Estimates for ideal, clean interfaces

rhombohedral Bi(0001) grown on D8m V5Si3(101) | estimated r²SCAN+rVV10 | work of separation: 1.8 J/m²
hexagonal Hf5Si3(0001) grown on InSe(0001) [P63/mmc] | estimated r²SCAN+rVV10 (remark: this method failed a lab check: work of separation) | work of separation: 2.3 J/m²
tetragonal TiSb2(110) grown on AlB2-type ThNi2(10-10) | estimated r²SCAN+rVV10 | work of separation: 3.3 J/m²
tetragonal Hf2Si(001) grown on tetragonal PdS(001) | estimated r²SCAN+rVV10 (remark: this method failed a lab check: work of separation) | work of separation: 4.3 J/m²
fluorite-type NiSi2(111) grown on trigonal TiTe2(0001) | estimated r²SCAN+rVV10 | work of separation: 0.8 J/m²
Sn-terminated Ti2SnC(0001) (211 MAX type) covered by Sr(001) | estimated r²SCAN+rVV10 (remark: this method has passed no lab check, and failed one on pairs that react) | work of separation: 1.8 J/m²
cubic CuCl(111)A grown on cubic Ar(111) | estimated r²SCAN+rVV10 | work of separation: 0.1 J/m²
tetragonal CoSn2(101) grown on cubic YP(100) | estimated r²SCAN+rVV10 | work of separation: 0.8 J/m²
fluorite-type PtIn2(110) grown on orthorhombic BaPdS2(110) | estimated r²SCAN+rVV10 (remark: this method failed a lab check: work of separation) | work of separation: 0.7 J/m²
monoclinic Ta2Se3(10-1) grown on cubic GaSb(110) | estimated r²SCAN+rVV10 (remark: this method failed a lab check: work of separation) | work of separation: 0.3 J/m²
β-Ta2N(10-10) grown on orthorhombic PbO(100) | estimated r²SCAN+rVV10 (remark: this method failed a lab check: work of separation) | work of separation: 1.7 J/m²
TaSi2(0001) (C40 type) covered by Ru(0001) | estimated r²SCAN+rVV10 (remark: this method has passed no lab check, and failed one on pairs that react) | work of separation: 5 J/m²
α-Ta(100) grown on cubic TiIr3(110) | estimated r²SCAN+rVV10 | work of separation: 6 J/m²
TaN(10-11) [P-6m2] grown on cubic ZrRh3(100) | estimated r²SCAN+rVV10 | work of separation: 4.9 J/m²
Fm-3m ScSb(100) on P6/mmm YGa2(11-20) | estimated r²SCAN+rVV10 | work of separation: 1.4 J/m²
cubic AlAs(110) grown on orthorhombic Sc2Se3(001) | estimated r²SCAN+rVV10 | work of separation: 1.2 J/m²
orthorhombic FeAl3Si2(110) grown on hexagonal NbAu2(10-10) | estimated r²SCAN+rVV10 | work of separation: 4.2 J/m²
hexagonal Co(10-11) grown on orthorhombic Mo2C(111) | estimated r²SCAN+rVV10 | work of separation: 3.9 J/m²
hexagonal SrPd5(0001) grown on α-Al(100) | estimated r²SCAN+rVV10 | work of separation: 4.7 J/m²
P42/mnm SnO2(100) on P4/nmm BiOCl(001) | estimated r²SCAN+rVV10 | work of separation: 0.2 J/m²
trigonal Ti2O(01-11) grown on tetragonal KN3(112) | estimated r²SCAN+rVV10 (remark: this method failed a lab check: work of separation) | work of separation: 0.8 J/m²
hexagonal Ta4AlC3(0001) grown on B2 HoRh(111) | estimated r²SCAN+rVV10 | work of separation: 4.1 J/m²
monoclinic TiO(201) grown on hexagonal BN(0001) | estimated r²SCAN+rVV10 (remark: this method failed a lab check: work of separation) | work of separation: 0.5 J/m²
cubic ZnFe2O4(100) grown on rock-salt LiF(100) | estimated r²SCAN+rVV10 | work of separation: 0.4 J/m²